Neural-network predictions

crystal	space group	theory	estimated minimum direct band gap with spin-orbit coupling [eV]
Na2Li3IrO4	C2/m	ML-hybrid DFT (HSE06)	2.27